Estimated by a model fitted to DFT

When the Hf_Zr-Zr_i pair in monoclinic ZrO2 is calculated with surrogate HSE06, the binding energy (attraction positive) for Hf_Zr(0) + Zr_i(+4) → Hf_Zr–Zr_i(+4) is 0.2 eV.
When Ge on Ga's site next to Zn on Ga's site in wurtzite GaN (P63mc) is calculated with surrogate HSE06, the Fermi-level-dependent binding energy at the conduction band's bottom is 0.52 eV.
We ran ML-estimated HSE06 on Nb substituting for Si paired with a Li_i interstitial in low quartz (SiO2) and found that its binding energy (positive if they attract) (Fermi level at the valence band's top) is -0.93 eV.
We ran surrogate HSE06 on the H_i defect next to interstitial Ni in diamond cubic Si (Fd-3m) and found that its binding energy, neutral complex from neutral partners is 0.45 eV.
When a vacancy of N next to interstitial vanadium (V, which isn't a vacancy) in h-BN (P63/mmc) is calculated with ML-hybrid DFT (HSE06), the pair binding energy (> 0 is attractive) for neutral pair from neutral constituents is 4.05 eV.
We ran estimated HSE06 on a nearest-neighbor pair of a Mn interstitial and a F_i interstitial in β-Ga2O3 and found that its defect-pair binding energy for F_i(0) + Mn_i(+2) → F_i–Mn_i(+2) is 1.29 eV.
We ran ML-predicted HSE06 on Cl at an interstitial site immediately neighbouring the P-on-C substitution in diamond and found that its binding energy with the Fermi level at the valence band's top is -1.18 eV.
When the Nb_Hf-Zr_Hf complex in polar orthorhombic HfO2 is calculated with surrogate HSE06, the binding energy of the -1 complex is 0.01 eV.
When a Cu atom occupying a C site paired with Sc replacing a Si atom in 4H-SiC is calculated with surrogate HSE06, the binding energy (positive if they attract) (Cu_C(+2) + Sc_Si(0) + h⁺ → Cu_C–Sc_Si(+3)) is 1.65 eV.
When interstitial Al next to interstitial Cl in 2H-AlN is calculated with ML-estimated HSE06, the charge-neutral pair binding energy is 3.39 eV.
We ran ML-HSE06 on a Be_Ga substitution beside an As_Ga substitution in zinc-blende GaAs (F-43m) and found that its energy lowering upon pairing, As_Ga(0) + Be_Ga(-1) → As_Ga–Be_Ga(-1) is 0.07 eV.
When one F atom in place of a host O atom in the first coordination shell of Ca substituting for Zn in wurtzite ZnO (P63mc) is calculated with ML-HSE06, the binding energy (positive if they attract) (Fermi level at mid-gap) is 0.21 eV.